Approximate values from a learned model for real and hypothetical materials (not first-principles results):

We ran ML-HSE06 hybrid DFT on TaRhSn [Pnma, #62] and found that its predicted E_gap is 0.0 eV.